ML-r2SCAN+rVV10 gives Co2FeAl (100) [Fm-3m] on a CdS (110) [F-43m] substrate (remark: this method failed a lab check) a work of separation of 1.95 J/m².
ML-r2SCAN+rVV10 gives P-6m2 WN(0001) on P-6m2 InSe(0001) (remark: this method failed a lab check) a work of separation of 1.69 J/m².
ML-r2SCAN+rVV10 predicts that TiSi2 (010) [Fddd] on a Cu (100) [Fm-3m] substrate, lattice match 2 (remark: this method failed a lab check) has a work of separation of 3.13 J/m².
ML-r2SCAN+rVV10 predicts that P63/mmc PdTe(10-10) on R-3m CuInO2(01-12) (remark: this method failed a lab check) has a work of separation of 0.65 J/m².
ML-r2SCAN+rVV10 gives NiGe (101) [Pnma] on a K2Se (111) [Fm-3m] substrate (remark: this method failed a lab check) a work of separation of 0.56 J/m².
ML-r2SCAN+rVV10 predicts that C2/c LaNbO4(110) on R-3m CuRhO2(01-12) (remark: this method failed a lab check) has a work of separation of 1.15 J/m².
ML-r2SCAN+rVV10 gives P-3m1 MgBr2(0001) on P-4m2 HgCdTe2(001) [zincblende (100)] (remark: this method failed a lab check) a work of separation of 0.18 J/m².
ML-r2SCAN+rVV10 predicts that KLaO2 (0001) [R-3m] on a CdSe (10-10) [P63mc] substrate (remark: this method failed a lab check) has a work of separation of 0.25 J/m².
ML-r2SCAN+rVV10 gives Ag3Sn (001) [Pmmn] on a Cs (100) [Im-3m] substrate, lattice match 4 (remark: this method failed a lab check) a work of separation of 0.83 J/m².
ML-r2SCAN+rVV10 predicts that I4/mmm Sr4P2O(001) on I4/mmm TiAl3(001) (remark: this method failed a lab check) has a work of separation of 1.35 J/m².
ML-r2SCAN+rVV10 predicts that P63/mmc MnTe(11-20) on P63mc BeO(10-10) (remark: this method failed a lab check) has a work of separation of 0.41 J/m².
ML-r2SCAN+rVV10 gives TeO3 (01-12) [R-3c] on an Au (110) [Fm-3m] substrate, lattice match 3 (remark: this method failed a lab check) a work of separation of 1.64 J/m².
ML-r2SCAN+rVV10 gives Rb2O (110) [Fm-3m] on an InGaP2 (100) [P-4m2] [zincblende (110)] substrate (remark: this method failed a lab check) a work of separation of 1.16 J/m².
ML-r2SCAN+rVV10 predicts that LaH2 (111) [Fm-3m] on a Ge3N4 (10-10) [P31c] substrate (remark: this method failed a lab check) has a work of separation of 2.58 J/m².
ML-r2SCAN+rVV10 gives GdScO3 (100) [Pnma] on a Ba2Nb5O9 (001) [P4/mmm] substrate (remark: this method failed a lab check) a work of separation of 1.69 J/m².
ML-r2SCAN+rVV10 gives Pbcn CaB2O4(001) on F-43m CdSe(110) (remark: this method failed a lab check) a work of separation of 0.33 J/m².
ML-r2SCAN+rVV10 gives Al (110) [Fm-3m] on an Ir2P (100) [Fm-3m] substrate (remark: this method failed a lab check) a work of separation of 5.63 J/m².
ML-r2SCAN+rVV10 predicts that NbP (001) [I41md] on a PtSi (100) [Pnma] substrate (remark: this method failed a lab check) has a work of separation of 4.08 J/m².
ML-r2SCAN+rVV10 gives MoS2 (0001) [P63/mmc] on a MnIr (110) [P4/mmm] substrate (remark: this method failed a lab check) a work of separation of 1.51 J/m².
ML-r2SCAN+rVV10 gives CuScO2 (10-10) [P63/mmc] on a Ga2O3 (100) [C2/m] substrate (remark: this method failed a lab check) a work of separation of 0.94 J/m².
ML-r2SCAN+rVV10 gives Ba3W2O9 (01-12) [R-3c] on a ScAl3N4 (010) [Cm] [wurtzite (11-20)] substrate (remark: this method failed a lab check) a work of separation of 1.11 J/m².
ML-r2SCAN+rVV10 gives P63/mmc Mg(0001) on Pnma SrNbO3(010) (remark: this method failed a lab check) a work of separation of 1.21 J/m².
ML-r2SCAN+rVV10 gives RhTe (10-10) [P63/mmc] on a ZrIr3 (111) [Pm-3m] substrate (remark: this method failed a lab check) a work of separation of 2.67 J/m².
ML-r2SCAN+rVV10 gives ZrMo2 (110) [Fd-3m] on a ZnTe (110) [F-43m] substrate (remark: this method failed a lab check) a work of separation of 2.33 J/m².
ML-r2SCAN+rVV10 gives Ca (111) [Fm-3m] on a MgO (100) [Fm-3m] substrate (remark: this method failed a lab check) a work of separation of 0.44 J/m².
ML-r2SCAN+rVV10 predicts that BaO (100) [Fm-3m] on a SrV2O6 (100) [Pnma] substrate (remark: this method failed a lab check) has a work of separation of 0.45 J/m².
ML-r2SCAN+rVV10 predicts that Xe (111) [Fm-3m] on a WSe2 (0001) [P63/mmc] substrate (remark: this method failed a lab check) has a work of separation of 0.17 J/m².
ML-r2SCAN+rVV10 predicts that RuB2 (100) [Pmmn] on a BaNiO3 (10-10) [P63/mmc] substrate (remark: this method failed a lab check) has a work of separation of 1.44 J/m².
ML-r2SCAN+rVV10 predicts that SrNbO3 (100) [Pnma] on a Si3Ge (210) [P-4m2] [diamond structure (310)] substrate, lattice match 2 (remark: this method failed a lab check) has a work of separation of 1.96 J/m².
ML-r2SCAN+rVV10 predicts that SnO2 (101) [P42/mnm] on a NbB2 (0001) [P6/mmm] substrate, lattice match 3 (remark: this method failed a lab check) has a work of separation of 4.66 J/m².
ML-r2SCAN+rVV10 predicts that Nb (100) [Im-3m] on an InP (100) [F-43m] substrate (remark: this method failed a lab check) has a work of separation of 3.78 J/m².
ML-r2SCAN+rVV10 gives GdSb (100) [Fm-3m] on a Lu2O3 (110) [Ia-3] substrate (remark: this method failed a lab check) a work of separation of 0.94 J/m².